PdHf/a-ZrO2 by ML-DFT (r2SCAN) (remark: a learned potential made the glass) → unrelaxed work of separation 3.6 J/m²
largely disordered MgTi/a-HfO2 by ML-DFT (r2SCAN) (remark: a learned potential made the glass) → unrelaxed work of separation 3.2 J/m²
crystalline V3Zr/a-Al2O3 by ML-DFT (r2SCAN) (remark: a learned potential made the glass) → unrelaxed work of separation 3.9 J/m²
AgTi/a-HfO2, interfacial oxygen 7 nm⁻² by ML-DFT (r2SCAN) (remark: a learned potential made the glass) → unrelaxed work of separation 3.8 J/m²
crystalline PdRe/a-HfO2, interfacial oxygen 4.5 nm⁻² by ML-DFT (r2SCAN) (remark: a learned potential made the glass) → unrelaxed work of separation 2.3 J/m²
Cu3Mn/a-HfO2 by ML-DFT (r2SCAN) (remark: a learned potential made the glass) → unrelaxed work of separation 1.3 J/m²
Hf3In/a-SiO2 by ML-DFT (r2SCAN) (remark: a learned potential made the glass) → unrelaxed work of separation 1.5 J/m²
largely disordered LuTi/a-ZrO2 by ML-DFT (r2SCAN) (remark: a learned potential made the glass) → unrelaxed work of separation 5.2 J/m²
Mg3Sn/a-ZrO2 by ML-DFT (r2SCAN) (remark: a learned potential made the glass) → unrelaxed work of separation 1.9 J/m²
Ir3Lu/a-Al2O3, interfacial oxygen 4.5 nm⁻² by ML-DFT (r2SCAN) (remark: a learned potential made the glass) → unrelaxed work of separation 3.1 J/m²
crystalline NbZr/a-Al2O3, interfacial oxygen 2 nm⁻² by ML-DFT (r2SCAN) (remark: a learned potential made the glass) → unrelaxed work of separation 3.1 J/m²
crystalline TaInC2/a-ZrO2, interfacial oxygen 2 nm⁻² by ML-DFT (r2SCAN) (remark: a learned potential made the glass) → unrelaxed work of separation 3.0 J/m²
crystalline PdRh/a-ZrO2 by ML-DFT (r2SCAN) (remark: a learned potential made the glass) → unrelaxed work of separation 1.3 J/m²
Ta3Lu/a-HfSiO4, interfacial oxygen 4.5 nm⁻² by ML-DFT (r2SCAN) (remark: a learned potential made the glass) → unrelaxed work of separation 2.4 J/m²
Pt3Rh/a-ZrO2 by ML-DFT (r2SCAN) (remark: a learned potential made the glass) → unrelaxed work of separation 1.6 J/m²
Pt3Sc/a-ZrO2, interfacial oxygen 7 nm⁻² by ML-DFT (r2SCAN) (remark: a learned potential made the glass) → unrelaxed work of separation 3.8 J/m²